Estimates for ideal, clean interfaces

Task: estimate the ML-predicted r2SCAN+rVV10 result for Fm-3m Ir2P(100) on Pnma SrRuO3(010).
Answer: interface separation energy 3.49 J/m^2

Task: estimate the ML-predicted r2SCAN+rVV10 result for FePt(100) (P4/mmm) with a Ni2Ge(100) (Pnma) overlayer.
Answer: interface separation energy 4.05 J/m^2

Q: What does ML-predicted r2SCAN+rVV10 give for PtTe(0001) (R-3m) with an YGa2(10-11) (P6/mmm) overlayer?
A: The interface separation energy is 1.11 J/m^2.

Q: What does ML-predicted r2SCAN+rVV10 give for La(111) on Si-ended Mo3Si(110) (A15 structure) (remark: this method has passed no lab check, and failed one on pairs that react)?
A: The work of interfacial separation per unit area is 2.88 J/m^2.

Task: estimate the ML-predicted r2SCAN+rVV10 result for Pm-3m PdCu3(110) on Cmcm ZrGe2(001).
Answer: interface separation energy 2.82 J/m^2

Q: What does ML-predicted r2SCAN+rVV10 give for YSi2(10-11) (P6/mmm) with a PdCoO2(0001) (R-3m) overlayer?
A: The interface separation energy is 4.4 J/m^2.

Task: estimate the ML-predicted r2SCAN+rVV10 result for MgO(100) (Fm-3m) with an Al4CO4(010) (Cmc21) overlayer.
Answer: interface separation energy 0.71 J/m^2

Task: estimate the ML-predicted r2SCAN+rVV10 result for LaAsTe(001) (Pnma) with a SrZn2As2(10-11) (P-3m1) overlayer.
Answer: interface separation energy 0.84 J/m^2

Task: estimate the ML-predicted r2SCAN+rVV10 result for Fm-3m Pd(100) on I4/mcm Ta2B(001).
Answer: interface separation energy 5.46 J/m^2

Q: What does ML-predicted r2SCAN+rVV10 give for SrNiF6(11-20) (R-3m) with a TaB(010) (Cmcm) overlayer (remark: this method failed a lab check: work of separation)?
A: The interface separation energy is 5.24 J/m^2.

Task: estimate the ML-predicted r2SCAN+rVV10 result for CaWO4(101) (I41/a) with a BiVO4(110) (C2/c) overlayer.
Answer: interface separation energy 1.45 J/m^2

Q: What does ML-predicted r2SCAN+rVV10 give for P4/mmm CoPt(101) on Cmc21 Al4CO4(110) (remark: this method failed a lab check: work of separation)?
A: The interface separation energy is 0.93 J/m^2.

Task: estimate the ML-predicted r2SCAN+rVV10 result for GaN(111)A (F-43m) with a NiSi2(111) (Fm-3m) overlayer (remark: this method failed a lab check: work of separation).
Answer: interface separation energy 2.76 J/m^2

Task: estimate the ML-predicted r2SCAN+rVV10 result for P6/mmm NdGa2(10-11) on P6/mmm TaB2(10-12).
Answer: interface separation energy 3.09 J/m^2

Q: What does ML-predicted r2SCAN+rVV10 give for VN(100) (Fm-3m) with a Ti2GaN(0001) (P63/mmc) overlayer?
A: The interface separation energy is 4.39 J/m^2.

Q: What does ML-predicted r2SCAN+rVV10 give for LaAlO3(110) (Pm-3m) with a CuGaS2(110) (I-42d) overlayer?
A: The interface separation energy is 1.33 J/m^2.

Task: estimate the ML-predicted r2SCAN+rVV10 result for NaMgF3(001) (Pnma) with a MgSc2S4(110) (Fd-3m) overlayer.
Answer: interface separation energy 0.74 J/m^2

Q: What does ML-predicted r2SCAN+rVV10 give for KTbS2(10-14) (R-3m) with a Dy(0001) (P63/mmc) overlayer (remark: this method failed a lab check: work of separation)?
A: The interface separation energy is 1.44 J/m^2.

Q: What does ML-predicted r2SCAN+rVV10 give for Sr3V2O8(01-12) (R-3m) with a SrRuO3(010) (Pnma) overlayer (remark: this method failed a lab check: work of separation)?
A: The interface separation energy is 0.96 J/m^2.

Q: What does ML-predicted r2SCAN+rVV10 give for Ag3Sn(001) (Pmmn) with a NiSi(111) (Pnma) overlayer?
A: The interface separation energy is 2.15 J/m^2.

Task: estimate the ML-predicted r2SCAN+rVV10 result for SnS(100) (Pnma) with a MgH2(100) (P42/mnm) overlayer.
Answer: interface separation energy 0.24 J/m^2

Task: estimate the ML-predicted r2SCAN+rVV10 result for Pm-3m LaPd3(100) on P4/mbm Mo3B2(201).
Answer: interface separation energy 3.72 J/m^2

Q: What does ML-predicted r2SCAN+rVV10 give for AgCuS(010) (Cmcm) with an Y3Ge5(011) (Fdd2) overlayer (remark: this method failed a lab check: work of separation)?
A: The interface separation energy is 1.38 J/m^2.

Task: estimate the ML-predicted r2SCAN+rVV10 result for HfO2(110) (Fm-3m) with a SrF2(111) (Fm-3m) overlayer.
Answer: interface separation energy 1.33 J/m^2